Surrogate-model predictions

Calculations on BiOF(001)/GaTe(20-1) with estimated r2SCAN+rVV10 yield a W_sep of 0.2 J/m2.

With estimated r2SCAN+rVV10, we obtain for P4/nmm TaMoN(001) on Pm-3m NbO(100) a W_sep of 3.7 J/m2.

With estimated r2SCAN+rVV10, we obtain for I4/mmm Gd2BiO2(001) on P42/nmc HfO2(001) (remark: this method failed a lab check: work of separation) a W_sep of 1.9 J/m2.

With estimated r2SCAN+rVV10, we obtain for Fm-3m HfN(100) on Pm-3m SrTl(110) a W_sep of 1.3 J/m2.

With estimated r2SCAN+rVV10, we obtain for HgIn(01-12)/ZrB2(10-11) a W_sep of 1.8 J/m2.

Calculations on TbAs(100)/BaMoO4(001) with estimated r2SCAN+rVV10 (remark: this method failed a lab check: work of separation) yield a W_sep of 0.9 J/m2.

With estimated r2SCAN+rVV10, we obtain for SrPd5(11-21)/Nb5N6(0001) a W_sep of 2.8 J/m2.

With estimated r2SCAN+rVV10, we obtain for V2AlC(0001)/MgBe2N2(0001) (remark: this method failed a lab check: work of separation) a W_sep of 3.9 J/m2.

With estimated r2SCAN+rVV10, we obtain for Nb4O5(100)/Ir2P(110) a W_sep of 3.9 J/m2.

With estimated r2SCAN+rVV10, we obtain for P212121 BaGeO3(001) on C2/c CaAl4O7(100) a W_sep of 1 J/m2.

Calculations on Ta2N(0001)/Re(0001) with estimated r2SCAN+rVV10 yield a W_sep of 6 J/m2.

Calculations on ZnAs2(100)/NaErS2(10-14) with estimated r2SCAN+rVV10 yield a W_sep of 0.6 J/m2.